# Estimates from a network trained on simulations for known or invented materials

When Sr2La3Au4 in P21/c is calculated with ML-r2SCAN meta-GGA, the product of resistivity and mean free path is 33 ×10⁻¹⁶ Ω m².
We ran ML-r2SCAN+rVV10 on monoclinic TaNb2Fe3Te10Se4 in P2/m and found that its product of resistivity and mean free path is 59 ×10⁻¹⁶ Ω m².
When tetragonal La2Sc2Ga2O in I4/mmm is calculated with ML-r2SCAN meta-GGA, the product of resistivity and mean free path is 58 ×10⁻¹⁶ Ω m².
When Ca7Nd3Eu9In3O5 in Cmme is calculated with ML-r2SCAN meta-GGA, the product of resistivity and mean free path is 70 ×10⁻¹⁶ Ω m².
When NbNiRuCo in Pmmm is calculated with ML-r2SCAN meta-GGA, the product of resistivity and mean free path is 11 ×10⁻¹⁶ Ω m².
We ran ML-r2SCAN meta-GGA on tetragonal MgNb4Ru5 in P4/mmm and found that its product of resistivity and mean free path is 14 ×10⁻¹⁶ Ω m².
We ran ML-r2SCAN meta-GGA on monoclinic CaZn2Ga2 in C2/m and found that its product of resistivity and mean free path is 13 ×10⁻¹⁶ Ω m².
We ran ML-r2SCAN meta-GGA on U2CuGe6 in Amm2 and found that its product of resistivity and mean free path is 34 ×10⁻¹⁶ Ω m².